Estimated by a model fitted to DFT

Cu at a site normally held by Hf and the O_Hf substitutional defect on neighbouring sites in monoclinic HfO2 (P21/c) was studied in surrogate HSE06 (remark: shallow levels aren't counted), where its -5/-7 thermodynamic level (from VBM) equals 4.89 eV.
Within ML-HSE06, interstitial vanadium diffusion in SiC (P6_3mc) (4H, charge state 0) is found to have a migration barrier of 2.82 eV.